Estimates, from a fitted model

# ML-estimated E_g [eV]; ML-estimated modulus of elasticity [gigapascals]; ML-estimated volume per atom [Å³]; ML-estimated total thermal conductivity [W/(m K)]
Rb₃TlFeI₃Br₃, 2.38 16.4 38.3 0.407
NbPO, 1.05 254 13.23 8.5
KAg₂Bi₀.₄₄Sb₀.₅₆S₃, 1.71 33.0 24.4 0.287
In0.2Ga1.8Te3, 1.10 41.5 31.6 1.29
LiBiSe₂, 0.21 52 24.1 0.81
Pb₀.₉₅Ca₀.₀₅Se₁.₉₇, 0.63 48.1 27.0 0.79
La₂Nb₄O₁₃, 3.64 158 13.21 1.86
SrPr₂In₄Cu₅O₁₅, 1.74 175 12.09 2.63
Ge₂Se₃O, 2.43 37.0 24.8 2.14
Cu₂GeSe₂.₁₇S₀.₈₃ (Imm2), 1.07 70 20.7 1.44
Cs₃.₈₈Rb₀.₁₂HgSe₄HO₀.₅, 1.78 17.6 35.0 0.337
Dy3GaS5.4Te0.6, 2.30 81 23.1 1.22
Na₂HgGeS₄, 2.62 29.9 24.0 0.95
Ba₃La₂SO₅, 3.77 89 21.1 1.36
Rb2LiGdCl6, 6.07 28.6 27.8 0.92
Fe₀.₇₈Zn₀.₂₂CO₃, 3.46 113 10.01 2.94